ML estimates for real and hypothetical materials (not calculations):

ML-r²SCAN run on Ce3Co2ReC5 (P-62m, No. 189) finished: plasma frequency = 1.17 eV
ML-r2SCAN+rVV10 run on Tm5Sb3 (P2/c, No. 13) finished: plasma frequency = 2.12 eV
ML-r²SCAN run on Sc6MgPd5 (Immm, No. 71) finished: plasma frequency = 4.29 eV
ML-r2SCAN+rVV10 run on As9Sb (Cm, No. 8) finished: plasma frequency = 1.73 eV
ML-r²SCAN run on Ta4VAgSe4 (C2/m, No. 12) finished: plasma frequency = 1.74 eV
ML-r²SCAN run on ordered Zr0.5Ti1.5Cu (P4mm, No. 99) finished: plasma frequency = 3.12 eV
ML-r²SCAN run on TaFe12MoIr (Cm, No. 8) finished: plasma frequency = 3.01 eV
ML-r²SCAN run on Y7Zn8Cu6Ag (P4/mmm) finished: plasma frequency = 3.97 eV
ML-r²SCAN run on ThFe2SiGe (Cmcm) finished: plasma frequency = 1.72 eV
ML-r2SCAN+rVV10 run on Ca6PdBi2 (P-62m, No. 189) finished: plasma frequency = 1.50 eV
ML-r2SCAN+rVV10 run on La6Nb2V4P7 (Cmcm) finished: plasma frequency = 1.80 eV
ML-r²SCAN run on SrLaAg10 (Pmmm, No. 47) finished: plasma frequency = 4.79 eV